Estimated by a model fitted to DFT

rhombohedral AlF3(10-14)/rhombohedral IrF3(10-14) / ML-estimated r2SCAN+rVV10 / work of separation 2.79 J/m²
rock-salt PaAs(100)/tetragonal V5Si3(100) / ML-estimated r2SCAN+rVV10 / work of separation 3.21 J/m²